monoclinic InCr5Se8 in No. 8 by ML-r2SCAN -> enthalpy of formation -0.79 eV atom⁻¹
ML PtTe2/PdTe2 by ML-r2SCAN+rVV10 -> work of adhesion W_adh for rigid separation 0.43 J m-2
monoclinic ThHf5P3Fe3 in No. 11 by ML-r2SCAN -> enthalpy of formation -0.79 eV atom⁻¹
tetragonal ordered Ba0.75Ca0.25S in No. 123 by ML-r2SCAN and r2SCAN+rVV10 -> electronic part of the relative permittivity (εel) 4.49
monoclinic NaSr2AcTe4 in No. 10 by ML-r2SCANh -> total (electronic + ionic) dielectric constant 12.0
rhombohedral Cd(AlH3)F2 in No. 160, (11-20) surface by ML-r2SCAN -> surface energy 0.41 J m-2
Rb3Mg2USe6 in C2/m by ML-r2SCAN+rVV10 -> average electron effective mass 7.4 m₀
CaYAuSe3 in Cmcm by ML-r2SCAN -> effective mass of a hole (m*h) 0.70 m₀
In0.375Al0.625As0.4375Sb0.5625/InAlAs (37.5% In) heterojunction, pseudomorphic on InAs0.6875P0.3125(110) by ML-HSE06+SOC (remark: this method failed a lab check) -> electron barrier from In0.375Al0.625As0.4375Sb0.5625 into In0.375Al0.625As -0.50 eV
tetragonal ordered Hg0.5Zn0.5P2 in No. 76 by ML-r2SCAN+rVV10 -> K0 73 GPa
trigonal Hf3SI4Cl3 in No. 156 by ML-GW (G0W0@r2SCAN) -> estimated VBM–CBM gap 1.34 eV
tetragonal Sc3Mg3N2 in No. 123 by ML-r2SCAN -> modulus of rigidity (G) 58 GPa